ML-r²SCAN gives AlNi2 in Fd-3m a −ε1/ε2 at 633 nm of 0.58. ML-r²SCAN predicts that the Sc-Rh-Y compound ScRh2Y in Pmmn has a reflectance at a wavelength of 450 nm of 40.0 %. ML-r²SCAN gives O6RuZr3 in P2_1/m an atomic volume of 11.9 A^3/atom. ML-r²SCAN predicts that YAgOTe in P4/nmm has an estimated ∂Eg/∂(ln V) of -4.15 eV.